Within ML-PBEsol + spin-orbit coupling, hexagonal ordered Ba0.5Sr0.5LaZn2Au2 in P6/mmm is found to have a phonon-limited resistivity at 300 K of 54 μΩ cm.
rhombohedral Sr2Zn2SnN4 in R-3m was studied in ML-GW (G₀W₀@r2SCAN), where its estimated band gap equals 1.48 eV.
Within ML-r2SCAN+rVV10 with HSE06 band edges, LuMg(110)/Ba3As14(010) (remark: this method failed a lab check) is found to have an electron barrier of 0.86 eV.
Within ML-r2SCAN, glassy Ti0.72Al0.28O1.86 (remark: a learned potential made the glass) is found to have a static dielectric constant of 23.1.